Surrogate-model predictions

Calculations on Cmcm ZrSi(010) on Fm-3m K2Pt(111) with ML-estimated r2SCAN+rVV10 (remark: this method failed a lab check: work of separation) yield a W_sep of 0.5 J/m². With ML-estimated r2SCAN+rVV10, we obtain for the FePt (001) [P4/mmm]/YCuO2 (11-20) [P63/mmc] interface (remark: this method failed a lab check: work of separation) a W_sep of 1.6 J/m².